ML estimates for materials that may not exist (not calculations):

ML-r²SCAN gives the Sc-Co compound Sc₇Co [Im-3m, #229] a G of 26.0 GPa.
ML-r²SCAN gives Ca5 Nd2 O18 Se2 Ta2 [R-3c, #167] a G of 64 GPa.
ML-HSE06 predicts that Al1 As2 Cr1 O8 [P2₁2₁2, #18] has a G of 44.3 GPa.
ML-r²SCAN predicts that Sc₄Ti₃WN₈ (scandium titanium tungsten nitride) [Cmmm, #65] has a G of 184 GPa.
ML-r²SCAN predicts that Sc₃NbZn₂C₂ (scandium niobium zinc carbide) [P3m1, #156] has a G of 51 GPa.
ML-r²SCAN predicts that Au4 Ca1 Ge2 Y1 [Cmcm, #63] has a G of 28.5 GPa.
ML-r²SCAN gives LaCoGaP₂ (lanthanum cobalt gallium phosphide) [I-4m2, #119] a G of 42.4 GPa.
ML-r2SCAN+D4 gives Hf₂SnTe₂ (hafnium tin telluride) [P-6, #174] a G of 33.2 GPa.
ML-r2SCAN+rVV10 predicts that Bi4 O3 S25 W7 [R3m, #160] has a G of 18.2 GPa.
ML-r2SCAN+rVV10 gives GaSnSb (gallium tin antimonide) [P6₃/mmc, #194] a G of 27.8 GPa.
ML-r2SCAN+rVV10 predicts that La9Sc3P2C4Se3 [I-4] has a G of 42.0 GPa.
ML-r²SCAN predicts that Bi2Mo(AsO3)4 [P21/c] has a G of 21.9 GPa.
ML-r²SCAN gives the Pt-Y-Pd-Sn compound PtYPd₄Sn₂ [R-3m, #166] a G of 27.7 GPa.
ML-r²SCAN predicts that Ca3PdGa3P2 [P-62m] has a G of 48.1 GPa.
ML-r²SCAN predicts that Pt₇B₃ (platinum boride) [P6₃mc, #186] has a G of 40.5 GPa.
ML-r²SCAN predicts that Ge2 La1 Te6 [C2/m, #12] has a G of 8.8 GPa.